Approximate values from a learned model for possibly hypothetical materials (not simulated directly):

According to ML-r²SCANh, Ag₈PbHg₁₆CdGa₆S₃₂ [P4̄2m, no. 111] has an estimated E_gap of 0.73 eV. At the ML-r2SCAN level, TiTaMo₄ [P4/mmm, no. 123] shows a bulk modulus B of 231 GPa. According to ML-r²SCAN with HSE06 band edges, Li on Ga's site in ScGaP2 [P-4m2] (in the growth that favours it most) (remark: further charges may be stable) has a formation energy (EF = Eg/2) of 1.44 eV. At the ML-r2SCAN level, K₄La₃ErZn₄O₁₂ [Cmcm, no. 63] shows a bulk modulus B of 83 GPa. According to ML-r²SCAN+rVV10, CaIn₂Te₄ [I4/m, no. 87] has an electron effective mass m* of 0.35 m_e. At the ML-r2SCAN level, MgAlO(BO₃) [Pmc2₁, no. 26] shows an estimated E_gap of 5.15 eV. At the ML-r2SCAN level, a dilute Sn solute in Nb [Im-3m] shows a solution energy relative to the elemental solute of -0.80 eV. At the ML-GW (G0W0@HSE06) level, Cs₂ScAlGa₂Te₇ [C2/c, no. 15] shows an estimated E_gap of 2.38 eV.